Estimates, from a fitted model

For each compound: ML-estimated linear thermal expansion coefficient [10⁻⁶/K]; ML-estimated enthalpy of formation from the elements [eV atom⁻¹]
Mg3.49Y0.01Sb1.8Bi0.2 21.9 -0.46
Li6WN4 19.4 -0.80
Ta3Ge2C 8.2 -0.49
CsGe2BiO6 11.0 -1.78
Se0.98S0.02 33.3 0.03
BiNO4 22.2 -0.66
Na0.94Ti0.9Ni0.1O2 13.4 -2.77
Ca2WO5 11.1 -2.95
Sm2SnAs2S9 12.8 -1.00
Mo3GeC2 6.6 -0.17
LiAg8Bi5O12 14.3 -0.81
Co0.56Zn0.44O 11.3 -1.49
CdGa4Se7 9.2 -0.76
Se6Br2O11 27.1 -0.77
NaBeGaTe3 19.4 -0.62
InMoP 9.6 -0.34
SmTi6MnAlSi4 10.2 -0.70
BaSr2S4 14.3 -2.07
Hf0.14Zr0.86Zn2 13.0 -0.39
O0.1Y0.9H2 14.3 -0.87
P3B2 6.6 -0.35
SnMoAu2 14.3 0.03
LiLaNb6Ga3Ge5 10.0 -0.52
Zr3SiC2 7.8 -1.01
FeZrF7 18.4 -3.32
Sr4LaB3O10 (Cm) 9.4 -3.24
V6GeP2Se19 15.7 -0.54
Bi2SeO6 11.5 -1.11
CsBaF3 23.9 -3.64
GaBrO 16.1 -1.71
CeLi3Rh9 12.0 -0.26
CuGa5Hg8 (Fd-3m) 23.2 -0.01